R3m BaTiO3(11-20) on I-42m Cu2ZnGeS4(001) by ML-r2SCAN+rVV10 with HSE06 band edges → barrier height for holes going from BaTiO$_{3}$ to Cu$_{2}$ZnGeS$_{4}$ -2.54 eV
I-42d CuGaS2(101) on Ia-3 In2O3(110) by ML-r2SCAN+rVV10 with HSE06 band edges → barrier height for holes going from CuGaS$_{2}$ to In$_{2}$O$_{3}$ 2.08 eV
MgI$_{2}$(0001) [P-3m1]/Ba$_{2}$ZnBi$_{2}$(110) [Ibam] by ML-r2SCAN+rVV10 with HSE06 band edges → barrier height for holes going from MgI$_{2}$ to Ba$_{2}$ZnBi$_{2}$ -4.16 eV
GeTe(100) [Fm-3m]/AlN(10-10) [P6$_{3}$mc] by ML-r2SCAN+rVV10 with HSE06 band edges → barrier height for holes going from GeTe to AlN 3.03 eV